According to ML-r²SCAN+rVV10, non-crystalline Si-P-Ca-O (cation ratio Si:P:Ca = 64:27:9) (remark: a learned potential made the glass) has a Young's modulus of 58 GPa. According to ML-r²SCAN and r²SCAN+rVV10, Ag1 Ca1 La1 Se3 (Cmcm) has a static permittivity of 16.6. According to ML-r²SCAN+rVV10, non-crystalline Si-Na-B-Al-O (cation ratio Si:Na:B:Al = 46:28:15:11) (remark: a learned potential made the glass) has a formation energy of -2.80 eV/atom. According to ML-r²SCAN+rVV10, amorphous As21Te57Se22 (remark: a learned potential made the glass) has a density of 5.28 g/cm³. At the ML-r²SCAN+rVV10 level, PdOCl2 (C2/m) shows an energy of formation of -0.52 eV per atom. According to an ML model of the study of adsorption in HSE06+D4 (starting from r²SCAN+rVV10's structures), the (10-11) facet of Ge3 Pb2 S3 (R-3) has an adsorption energy of O by HSE06+D4 of 0.83 eV. According to ML-r²SCAN+rVV10, Ba2 Mg1 Rh1 (R3m) has a shear modulus of 5.1 GPa. At the ML-r²SCAN+rVV10 level, amorphous Al52Si48 oxynitride with 23% N (remark: a learned potential made the glass) shows a Young's modulus of 142 GPa.